- Cu<sub>2</sub>ZnSiTeS<sub>3</sub> [Cm], substitutional Ni on the Cu site: an ML model of the study of a defect (r²SCAN, against HSE06's band edges) (remark: further charges may be stable) defect's formation energy in mid-gap, under the growth that favours it 0.9 eV
- ordered InAs<sub>0.5</sub>P<sub>0.5</sub> [I-42d], substitutional S on the P site, in the growth that favours it most: ML-r²SCAN+rVV10 with HSE06 band edges (remark: further charges may be stable) formation energy with Fermi level in mid gap -0.1 eV
- La<sub>2</sub>O<sub>3</sub> [P-3m1], O vacancy defect, in the growth that favours it most: ML-r²SCAN with HSE06 band edges (remark: further charges may be stable) formation energy with Fermi level in mid gap -2.1 eV
- MgZn3Se4 [P-43m], Sm on Zn's site, in the growth that favours it most: ML-r²SCAN with HSE06 band edges (remark: further charges may be stable) formation energy with Fermi level in mid gap 1.1 eV
- Ba2BiInS5 [Cmc21], N on S's site, in the growth that favours it most: ML-r²SCAN+rVV10 with HSE06 band edges (remark: further charges may be stable) formation energy with Fermi level in mid gap 3.1 eV
- Sr<sub>3</sub>O<sub>2</sub>(SO<sub>4</sub>) [I4<sub>1</sub>/amd], substitutional N on the S site: an ML model of the study of a defect (r²SCAN, against HSE06's band edges) (remark: further charges may be stable) defect's formation energy in mid-gap, under the growth that favours it 2.7 eV
- GaAl4P5 [Imm2], Al on P's site, in the growth that favours it most: ML-r²SCAN+rVV10 with HSE06 band edges (remark: further charges may be stable) formation energy with Fermi level in mid gap 3.5 eV
- Tm<sub>2</sub>O<sub>2</sub>(O<sub>2</sub>) [C2/m], substitutional F on the O site, in the growth that favours it most: ML-r²SCAN with HSE06 band edges (remark: further charges may be stable) formation energy with Fermi level in mid gap 0.5 eV